Estimates, from a fitted model

For each compound: ML-estimated phonon thermal conductivity [W/(m K)]; ML-estimated atomic volume [Å³]; ML-estimated Debye temperature [K]; ML-estimated thermal conductivity [W/(m K)]; ML-estimated melting point [K]
Mn33Ga17Pd50: 3.58 15.00 280 29.7 1400
GeNaP: 4.96 22.0 350 4.08 970
HfAgSe2: 0.98 22.2 190 1.26 1500
LaMg3Ge0.3Sb2.7: 2.35 28.4 260 2.19 1400
In2N6Ni5: 12.0 11.03 400 15.3 1300
Os0.2Tm0.8Sb2Te (Im-3): 1.09 27.6 210 1.46 1400
ZnGeSb2: 7.3 28.1 260 7.4 770
P3Zn2: 5.0 18.28 410 3.45 1100